Surrogate-model predictions

Task: estimate the surrogate HSE06 result for gold hopping between interstitial positions in monoclinic zirconium dioxide (singly positive).
Answer: migration barrier 2.22 eV

Task: estimate the surrogate HSE06 result for P on Hf's site next to interstitial Cu in monoclinic HfO2 (P21/c) (remark: shallow levels aren't counted).
Answer: (2+/0) transition level below the conduction band 2.1 eV

Task: estimate the ML-estimated HSE06 result for substitutional niobium on the aluminum site paired with substitutional sodium on the aluminum site in α-aluminum oxide (remark: shallow levels aren't counted).
Answer: (2+/1+) double donor level above the valence band 0.51 eV

Task: estimate the surrogate HSE06 result for substitutional magnesium on the zirconium site paired with substitutional potassium on the zirconium site in HZO (Pc, monoclinic) (compositionally ordered alloy) (remark: shallow levels aren't counted).
Answer: (1−/2−) double acceptor level above the valence band 1.54 eV

Q: What does surrogate HSE06 give for an interstitial fluorine atom paired with substitutional nitrogen on the oxygen site in hafnon (hafnium orthosilicate)?
A: The complex binding energy for N_O²⁺ + F_i¹⁺ ⇌ (N_O–F_i)³⁺ (positive means attraction) is 3.56 eV.

Task: estimate the ML-estimated HSE06 result for substitutional zirconium on the magnesium site paired with substitutional sodium on the magnesium site in magnesia (remark: shallow levels aren't counted).
Answer: acceptor ionization energy (0/1−) 5.96 eV

Q: What does ML-estimated HSE06 give for an interstitial nitrogen atom paired with substitutional calcium on the germanium site in α-quartz germania (P3121, trigonal) (remark: shallow levels aren't counted)?
A: The (1−/2−) double acceptor level below the conduction band is 0.74 eV.

Q: What does estimated r²SCAN give for vacancy-assisted diffusion of substitutional niobium on gallium sites in gallium(III) nitride (triply negative)?
A: The migration barrier is 2.47 eV.

Q: What does ML-predicted HSE06 give for substitutional molybdenum on the carbon site paired with substitutional chlorine on the carbon site in 4H-silicon carbide (remark: shallow levels aren't counted)?
A: The (2+/1+) double donor level above the valence band is 2.1 eV.

Q: What does ML-estimated HSE06 give for substitutional yttrium on the silicon site paired with substitutional aluminum on the silicon site in alpha-quartz silicon dioxide?
A: The complex binding energy for EF at midgap (positive means attraction) is -1.18 eV.

Task: estimate the surrogate HSE06 result for substitutional tin on the tungsten site paired with substitutional fluorine on the selenium site in 2H-tungsten diselenide.
Answer: complex binding energy for F_Se¹⁺ + Sn_W²⁻ ⇌ (F_Se–Sn_W)¹⁻ (positive means attraction) 1.68 eV

Task: estimate the ML-HSE06 result for Ag on Si's site next to interstitial Mn in diamond cubic Si (Fd-3m) (remark: shallow levels aren't counted).
Answer: (1+/0) donor level above the valence band 0.33 eV

Task: estimate the estimated HSE06 result for Ta on Al's site next to Te on N's site in wurtzite AlN (P63mc).
Answer: complex binding energy for Ta_Al²⁺ + Te_N¹⁺ ⇌ (Ta_Al–Te_N)³⁺ (positive means attraction) -0.82 eV

Q: What does ML-HSE06 give for an interstitial nickel atom paired with an interstitial lithium atom in carbon (Fd-3m, cubic) (remark: shallow levels aren't counted)?
A: The acceptor ionization energy (0/1−) is 4.54 eV.

Q: What does ML-predicted HSE06 give for an interstitial manganese atom paired with a vacancy in germanium?
A: The complex binding energy for V_Ge²⁻ + Mn_i¹⁺ ⇌ (V_Ge–Mn_i)¹⁻ (positive means attraction) is 2.66 eV.

Task: estimate the surrogate r²SCAN result for Re migration by the vacancy mechanism in W (Im-3m) (bcc, on W's site, paired with a vacancy of W).
Answer: migration barrier 2.05 eV

Q: What does ML-predicted HSE06 give for O on Ti's site next to a vacancy of O in rutile TiO2 (P42/mnm)?
A: The complex binding energy for O_Ti²⁻ + V_O²⁺ ⇌ (O_Ti–V_O)⁰ (positive means attraction) is 1.12 eV.

Task: estimate the surrogate HSE06 result for substitutional scandium on the lanthanum site paired with substitutional silver on the aluminum site in rhombohedral perovskite LAO.
Answer: complex binding energy for Ag_Al¹⁺ + Sc_La⁰ ⇌ (Ag_Al–Sc_La)¹⁺ (positive means attraction) 0.56 eV

Q: What does estimated HSE06 give for substitutional tungsten on the indium site paired with substitutional sulfur on the oxygen site in c-indium(III) oxide?
A: The complex binding energy for S_O⁴⁺ + W_In³⁺ ⇌ (S_O–W_In)⁷⁺ (positive means attraction) is -3.09 eV.

Q: What does ML-r²SCAN give for vacancy-assisted diffusion of substitutional chlorine on oxygen sites in hexagonal lanthana (triply positive)?
A: The migration barrier is 1.36 eV.

Task: estimate the ML-estimated HSE06 result for Sn on Ga's site next to interstitial F in β-Ga2O3 (C2/m) (remark: shallow levels aren't counted).
Answer: (1+/0) donor level above the valence band 0.78 eV

Task: estimate the surrogate HSE06 result for an interstitial chlorine atom paired with substitutional fluorine on the arsenic site in gallium(III) arsenide.
Answer: complex binding energy for F_As²⁺ + Cl_i¹⁻ ⇌ (F_As–Cl_i)¹⁺ (positive means attraction) 2.29 eV

Q: What does estimated HSE06 give for an interstitial chromium atom paired with substitutional iron on the boron site in zinc blende boron nitride?
A: The complex binding energy for neutral defects (positive means attraction) is 2.84 eV.

Q: What does ML-predicted HSE06 give for Ge migration by the interstitial mechanism in BeO (P63mc) (wurtzite, charge +2)?
A: The migration barrier is 1.68 eV.

Q: What does ML-predicted HSE06 give for substitutional manganese on the silicon site paired with substitutional germanium on the silicon site in zircon (ZrSiO4) (remark: shallow levels aren't counted)?
A: The acceptor ionization energy (0/1−) is 2.97 eV.

Q: What does ML-HSE06 give for Nb on W's site next to Nb on W's site in 2H-WS2 (P63/mmc)?
A: The complex binding energy for Nb_W¹⁻ + Nb_W¹⁻ ⇌ (Nb_W–Nb_W)²⁻ (positive means attraction) is -0.63 eV.

Q: What does surrogate HSE06 give for Cu on Al's site next to Fe on Al's site in zinc-blende AlAs (F-43m)?
A: The complex binding energy for Cu_Al⁰ + Fe_Al⁰ ⇌ (Cu_Al–Fe_Al)⁰ (positive means attraction) is 0.26 eV.

Q: What does ML-predicted HSE06 give for substitutional phosphorus on the oxygen site paired with substitutional chlorine on the oxygen site in sinoite (disilicon dinitride oxide)?
A: The complex binding energy for Cl_O¹⁺ + P_O¹⁻ ⇌ (Cl_O–P_O)⁰ (positive means attraction) is 0.78 eV.

Task: estimate the estimated HSE06 result for substitutional potassium on the indium site paired with substitutional iron on the indium site in IGZO (P2/m, monoclinic) (compositionally ordered alloy).
Answer: complex binding energy for Fe_In¹⁺ + K_In¹⁺ ⇌ (Fe_In–K_In)²⁺ (positive means attraction) 0.47 eV

Q: What does ML-estimated HSE06 give for an interstitial iron atom paired with substitutional indium on the zinc site in zinc(II) selenide (remark: shallow levels aren't counted)?
A: The (2+/1+) double donor level above the valence band is 1.17 eV.

Task: estimate the ML-estimated HSE06 result for the fluorine self-interstitial paired with substitutional titanium on the calcium site in α-calcium fluoride (remark: shallow levels aren't counted).
Answer: acceptor ionization energy (0/1−) 6.93 eV

Q: What does ML-estimated HSE06 give for Re on Ga's site next to Sr on Ga's site in zinc-blende GaP (F-43m)?
A: The complex binding energy for Re_Ga⁰ + Sr_Ga¹⁻ ⇌ (Re_Ga–Sr_Ga)¹⁻ (positive means attraction) is 0.25 eV.